ML estimates for materials that may not exist:

At the ML-r2SCAN+rVV10 level, monoclinic BiSe2 (100) on cubic TlBr (110), coincidence cell 2 (remark: this method failed a lab check) shows a work of separation of 0.4 J/m². At the ML-r2SCAN+rVV10 level, amorphous Sb4Te37S59 (remark: a learned potential made the glass) shows a formation energy of 0.1 eV/atom. According to an ML model of the study of a defect (r2SCAN, against HSE06's band edges), interstitial Ni in La2Te2O9 (P-1) (remark: further charges may be stable) has a defect's formation energy in mid-gap, under the growth that favours it of 0.8 eV. At the ML-r2SCAN with hybrid band edges level, the a-GeO1.22N0.52/GaP interface (remark: a learned potential made the glass; this method failed a lab check) shows an electron barrier of 0.2 eV. At the ML-r2SCAN+rVV10 level, LiZn2BS4 (Pmc21) (at 300 K) shows an isotopically pure lattice thermal conductivity of 11 W/(m K). At the ML-DFT (r2SCAN) level, Sc2In3Ge3 (Pmmm) shows a plasma frequency of 6.3 eV. According to ML-DFT (r2SCAN), Mg15ZrRh16Ge48 (Cmm2) has a shear modulus of 48 GPa. According to ML-DFT (r2SCAN), CoNi2Pt (I-4m2) has a formation energy of -0.1 eV/atom.